ML estimates for known or invented materials.

Zr3MgBa2O9 (space group P4/mmm, #123)
functional: ML-r²SCAN+rVV10, without spin-orbit coupling, over all directions
effective mass of electrons: 0.61 mₑ

Ca2NaKP2 (space group P-62m, #189)
functional: ML-r²SCAN+rVV10
effective mass of electrons: 0.39 mₑ

PuAgKSeS2 (space group P21/m, #11)
functional: ML-r²SCAN+rVV10
effective mass of electrons: 8.3 mₑ

MnMgCl6 (space group C2, #5)
functional: ML-r²SCAN+U+rVV10
effective mass of electrons: 3.6 mₑ

InCo2Nb2Sb (space group I-42d, #122)
functional: ML-DFT (r2SCAN)
effective mass of electrons: 1.00 mₑ

RbLiPaBr6 (space group P-31c)
functional: ML-r²SCAN+rVV10
effective mass of electrons: 40 mₑ

In4Sc2Zr2Se9 (space group P1, #1)
functional: ML-DFT (r2SCAN)
effective mass of electrons: 0.90 mₑ

Rb2BeH4 (space group P-1)
functional: ML-DFT (r2SCAN)
effective mass of electrons: 0.89 mₑ